At the ML model of a dielectric-dependent hybrid + SOC level, the β-Al$_{0.75}$In$_{0.5}$Ga$_{0.75}$O$_{3}$–β-(Al$_{0.375}$Ga$_{0.625}$)$_{2}$O$_{3}$ heterointerface, ($\bar{2}$01) orientation, at the in-plane lattice constant of β-Al$_{0.5}$Ga$_{1.5}$O$_{3}$ (remark: this method failed a lab check) shows a barrier height for electrons going from β-Al$_{0.75}$In$_{0.5}$Ga$_{0.75}$O$_{3}$ to β-Al$_{0.75}$Ga$_{1.25}$O$_{3}$ of 0.5 eV.
At the ML model of a dielectric-dependent hybrid + SOC level, the AgSbO$_{3}$–SrTiO$_{3}$ heterointerface, (001) orientation, at the in-plane lattice constant of SrTiO$_{3}$ (remark: this method failed a lab check) shows a barrier height for electrons going from AgSbO$_{3}$ to SrTiO$_{3}$ of 2.1 eV.
According to an ML model of a dielectric-dependent hybrid + SOC, the β-AlGaO$_{3}$–β-Ga$_{2}$O$_{3}$ heterointerface, ($\bar{2}$01) orientation, at the in-plane lattice constant of β-Al$_{0.75}$Ga$_{1.25}$O$_{3}$ (remark: this method failed a lab check) has a barrier height for electrons going from β-AlGaO$_{3}$ to β-Ga$_{2}$O$_{3}$ of -0.9 eV.
At the ML model of a dielectric-dependent hybrid + SOC level, BaTiO3/PbSnO3 on SrHf0.5Ti0.5O3(001) (remark: this method failed a lab check) shows a barrier height for electrons going from BaTiO$_{3}$ to PbSnO$_{3}$ of 0.2 eV.
At the ML model of a dielectric-dependent hybrid + SOC level, the β-(Al$_{0.75}$Ga$_{0.25}$)$_{2}$O$_{3}$–β-Al$_{0.5}$In$_{0.25}$Ga$_{1.25}$O$_{3}$ heterointerface, (001) orientation, at the in-plane lattice constant of β-Al$_{0.5}$Ga$_{1.5}$O$_{3}$ (remark: this method failed a lab check) shows a barrier height for electrons going from β-Al$_{1.5}$Ga$_{0.5}$O$_{3}$ to β-Al$_{0.5}$In$_{0.25}$Ga$_{1.25}$O$_{3}$ of -1.2 eV.
According to an ML model of a dielectric-dependent hybrid + SOC, the β-AlIn$_{0.5}$Ga$_{0.5}$O$_{3}$–β-(Al$_{0.25}$Ga$_{0.75}$)$_{2}$O$_{3}$ heterointerface, ($\bar{2}$01) orientation, at the in-plane lattice constant of β-Al$_{0.75}$In$_{0.5}$Ga$_{0.75}$O$_{3}$ (remark: this method failed a lab check) has a barrier height for electrons going from β-AlIn$_{0.5}$Ga$_{0.5}$O$_{3}$ to β-Al$_{0.5}$Ga$_{1.5}$O$_{3}$ of -0.1 eV.
At the ML model of a dielectric-dependent hybrid + SOC level, the β-Al$_{1.25}$In$_{0.5}$Ga$_{0.25}$O$_{3}$–β-(Al$_{0.375}$Ga$_{0.625}$)$_{2}$O$_{3}$ heterointerface, (010) orientation, at the in-plane lattice constant of β-Al$_{0.5}$Ga$_{1.5}$O$_{3}$ (remark: this method failed a lab check) shows a barrier height for electrons going from β-Al$_{1.25}$In$_{0.5}$Ga$_{0.25}$O$_{3}$ to β-Al$_{0.75}$Ga$_{1.25}$O$_{3}$ of 0.5 eV.
According to an ML model of a dielectric-dependent hybrid + SOC, the La$_{0.5}$Y$_{0.5}$LuO$_{3}$–NaSbO$_{3}$ heterointerface, (001) orientation, at the in-plane lattice constant of AgTaO$_{3}$ (remark: this method failed a lab check) has a barrier height for electrons going from La$_{0.5}$Y$_{0.5}$LuO$_{3}$ to NaSbO$_{3}$ of -4.0 eV.
At the ML model of a dielectric-dependent hybrid + SOC level, the β-AlGaO$_{3}$–β-Al$_{0.75}$In$_{0.5}$Ga$_{0.75}$O$_{3}$ heterointerface, ($\bar{2}$01) orientation, at the in-plane lattice constant of β-Al$_{1.25}$In$_{0.25}$Ga$_{0.5}$O$_{3}$ (remark: this method failed a lab check) shows a barrier height for electrons going from β-AlGaO$_{3}$ to β-Al$_{0.75}$In$_{0.5}$Ga$_{0.75}$O$_{3}$ of -0.7 eV.
At the ML model of a dielectric-dependent hybrid + SOC level, PbGeO3/NaSbO3 on Y0.5Bi0.5ScO3(001) (remark: this method failed a lab check) shows a barrier height for electrons going from PbGeO$_{3}$ to NaSbO$_{3}$ of 0.7 eV.
At the ML model of a dielectric-dependent hybrid + SOC level, the KTaO$_{3}$–NaTaO$_{3}$ heterointerface, (001) orientation, at the in-plane lattice constant of AgTaO$_{3}$ (remark: this method failed a lab check) shows a barrier height for electrons going from KTaO$_{3}$ to NaTaO$_{3}$ of 0.4 eV.
According to an ML model of a dielectric-dependent hybrid + SOC, NaTa0.25Nb0.75O3/PbTiO3 on SrTiO3(001) (remark: this method failed a lab check) has a barrier height for electrons going from NaTa$_{0.25}$Nb$_{0.75}$O$_{3}$ to PbTiO$_{3}$ of 0.1 eV.
According to an ML model of a dielectric-dependent hybrid + SOC, KTaO3/SrGeO3 on K0.5Ag0.5TaO3(001) (remark: this method failed a lab check) has a barrier height for electrons going from KTaO$_{3}$ to SrGeO$_{3}$ of -1.4 eV.
At the ML model of a dielectric-dependent hybrid + SOC level, β-Al0.5In0.5GaO3/β-Al0.25Ga1.75O3 on β-Al1.25Ga0.75O3(−201) (remark: this method failed a lab check) shows a barrier height for electrons going from β-Al$_{0.5}$In$_{0.5}$GaO$_{3}$ to β-Al$_{0.25}$Ga$_{1.75}$O$_{3}$ of 0.2 eV.
At the ML model of a dielectric-dependent hybrid + SOC level, the β-Ga$_{2}$O$_{3}$–β-Al$_{1.25}$In$_{0.5}$Ga$_{0.25}$O$_{3}$ heterointerface, (001) orientation, at the in-plane lattice constant of β-Al$_{0.5}$In$_{0.25}$Ga$_{1.25}$O$_{3}$ (remark: this method failed a lab check) shows a barrier height for electrons going from β-Ga$_{2}$O$_{3}$ to β-Al$_{1.25}$In$_{0.5}$Ga$_{0.25}$O$_{3}$ of 0.5 eV.
According to an ML model of a dielectric-dependent hybrid + SOC, the BiAl0.75Ga0.25O3/SrTiO3 heterojunction (substrate: LaAlO3(001)) (remark: this method failed a lab check) has a barrier height for electrons going from BiAl$_{0.75}$Ga$_{0.25}$O$_{3}$ to SrTiO$_{3}$ of -0.3 eV.
According to an ML model of a dielectric-dependent hybrid + SOC, the SrSn$_{0.75}$Ti$_{0.25}$O$_{3}$–SrSnO$_{3}$ heterointerface, (001) orientation, at the in-plane lattice constant of YInO$_{3}$ (remark: this method failed a lab check) has a barrier height for electrons going from SrSn$_{0.75}$Ti$_{0.25}$O$_{3}$ to SrSnO$_{3}$ of -1.0 eV.
At the ML model of a dielectric-dependent hybrid + SOC level, YLuO3/Sr0.5Pb0.5Zr0.5Ge0.5O3 on Sr0.5Pb0.5Hf0.5Sn0.5O3(001) (remark: this method failed a lab check) shows a barrier height for electrons going from YLuO$_{3}$ to Sr$_{0.5}$Pb$_{0.5}$Zr$_{0.5}$Ge$_{0.5}$O$_{3}$ of -1.8 eV.
At the ML model of a dielectric-dependent hybrid + SOC level, β-In0.25Ga1.75O3/β-Al0.75Ga1.25O3 on β-AlIn0.25Ga0.75O3(010) (remark: this method failed a lab check) shows a barrier height for electrons going from β-In$_{0.25}$Ga$_{1.75}$O$_{3}$ to β-Al$_{0.75}$Ga$_{1.25}$O$_{3}$ of 1.1 eV.
According to an ML model of a dielectric-dependent hybrid + SOC, the β-Al$_{0.25}$In$_{0.5}$Ga$_{1.25}$O$_{3}$–β-AlIn$_{0.5}$Ga$_{0.5}$O$_{3}$ heterointerface, (001) orientation, at the in-plane lattice constant of β-Al$_{0.25}$Ga$_{1.75}$O$_{3}$ (remark: this method failed a lab check) has a barrier height for electrons going from β-Al$_{0.25}$In$_{0.5}$Ga$_{1.25}$O$_{3}$ to β-AlIn$_{0.5}$Ga$_{0.5}$O$_{3}$ of 0.3 eV.
According to an ML model of a dielectric-dependent hybrid + SOC, the β-Al$_{0.25}$In$_{0.5}$Ga$_{1.25}$O$_{3}$–β-(Al$_{0.625}$Ga$_{0.375}$)$_{2}$O$_{3}$ heterointerface, (001) orientation, at the in-plane lattice constant of β-Ga$_{2}$O$_{3}$ (remark: this method failed a lab check) has a barrier height for electrons going from β-Al$_{0.25}$In$_{0.5}$Ga$_{1.25}$O$_{3}$ to β-Al$_{1.25}$Ga$_{0.75}$O$_{3}$ of 1.3 eV.
At the ML model of a dielectric-dependent hybrid + SOC level, the PbSn0.75Ti0.25O3/KNb0.25Sb0.75O3 heterojunction (substrate: BiAl0.25Sc0.75O3(001)) (remark: this method failed a lab check) shows a barrier height for electrons going from PbSn$_{0.75}$Ti$_{0.25}$O$_{3}$ to KNb$_{0.25}$Sb$_{0.75}$O$_{3}$ of -1.4 eV.
According to an ML model of a dielectric-dependent hybrid + SOC, the LaAl$_{0.25}$Sc$_{0.75}$O$_{3}$–SrZr$_{0.5}$Hf$_{0.5}$O$_{3}$ heterointerface, (001) orientation, at the in-plane lattice constant of NdScO$_{3}$ (remark: this method failed a lab check) has a barrier height for electrons going from LaAl$_{0.25}$Sc$_{0.75}$O$_{3}$ to SrZr$_{0.5}$Hf$_{0.5}$O$_{3}$ of -0.7 eV.
According to an ML model of a dielectric-dependent hybrid + SOC, the AgNbO$_{3}$–Y$_{0.5}$Bi$_{0.5}$Ga$_{0.75}$Lu$_{0.25}$O$_{3}$ heterointerface, (001) orientation, at the in-plane lattice constant of LaScO$_{3}$ (remark: this method failed a lab check) has a barrier height for electrons going from AgNbO$_{3}$ to Y$_{0.5}$Bi$_{0.5}$Ga$_{0.75}$Lu$_{0.25}$O$_{3}$ of 1.9 eV.
At the ML model of a dielectric-dependent hybrid + SOC level, the KTa$_{0.5}$Sb$_{0.5}$O$_{3}$–BaGeO$_{3}$ heterointerface, (001) orientation, at the in-plane lattice constant of PrScO$_{3}$ (remark: this method failed a lab check) shows a barrier height for electrons going from KTa$_{0.5}$Sb$_{0.5}$O$_{3}$ to BaGeO$_{3}$ of -2.5 eV.
According to an ML model of a dielectric-dependent hybrid + SOC, the Ba$_{0.5}$Sr$_{0.5}$Hf$_{0.5}$Ti$_{0.5}$O$_{3}$–YLuO$_{3}$ heterointerface, (001) orientation, at the in-plane lattice constant of BaTiO$_{3}$ (remark: this method failed a lab check) has a barrier height for electrons going from Ba$_{0.5}$Sr$_{0.5}$Hf$_{0.5}$Ti$_{0.5}$O$_{3}$ to YLuO$_{3}$ of 2.5 eV.
At the ML model of a dielectric-dependent hybrid + SOC level, the AgNbO$_{3}$–PbTiO$_{3}$ heterointerface, (001) orientation, at the in-plane lattice constant of KTa$_{0.75}$Nb$_{0.25}$O$_{3}$ (remark: this method failed a lab check) shows a barrier height for electrons going from AgNbO$_{3}$ to PbTiO$_{3}$ of 0.5 eV.
At the ML model of a dielectric-dependent hybrid + SOC level, the LaInO$_{3}$–BaSnO$_{3}$ heterointerface, (001) orientation, at the in-plane lattice constant of SrTiO$_{3}$ (remark: this method failed a lab check) shows a barrier height for electrons going from LaInO$_{3}$ to BaSnO$_{3}$ of -2.2 eV.
According to an ML model of a dielectric-dependent hybrid + SOC, the Sr$_{0.5}$Ca$_{0.5}$HfO$_{3}$–KTaO$_{3}$ heterointerface, (001) orientation, at the in-plane lattice constant of NaNbO$_{3}$ (remark: this method failed a lab check) has a barrier height for electrons going from Sr$_{0.5}$Ca$_{0.5}$HfO$_{3}$ to KTaO$_{3}$ of -2.6 eV.
According to an ML model of a dielectric-dependent hybrid + SOC, the BaSnO$_{3}$–BaSn$_{0.5}$Ge$_{0.5}$O$_{3}$ heterointerface, (001) orientation, at the in-plane lattice constant of LaSc$_{0.75}$In$_{0.25}$O$_{3}$ (remark: this method failed a lab check) has a barrier height for electrons going from BaSnO$_{3}$ to BaSn$_{0.5}$Ge$_{0.5}$O$_{3}$ of -1.1 eV.
At the ML model of a dielectric-dependent hybrid + SOC level, the SrZr$_{0.25}$Hf$_{0.75}$O$_{3}$–NaTa$_{0.5}$Nb$_{0.5}$O$_{3}$ heterointerface, (001) orientation, at the in-plane lattice constant of SrZrO$_{3}$ (remark: this method failed a lab check) shows a barrier height for electrons going from SrZr$_{0.25}$Hf$_{0.75}$O$_{3}$ to NaTa$_{0.5}$Nb$_{0.5}$O$_{3}$ of -2.3 eV.
At the ML model of a dielectric-dependent hybrid + SOC level, the β-(In$_{0.25}$Ga$_{0.75}$)$_{2}$O$_{3}$–β-Al$_{1.5}$In$_{0.25}$Ga$_{0.25}$O$_{3}$ heterointerface, (010) orientation, at the in-plane lattice constant of β-Al$_{0.25}$Ga$_{1.75}$O$_{3}$ (remark: this method failed a lab check) shows a barrier height for electrons going from β-In$_{0.5}$Ga$_{1.5}$O$_{3}$ to β-Al$_{1.5}$In$_{0.25}$Ga$_{0.25}$O$_{3}$ of 1.5 eV.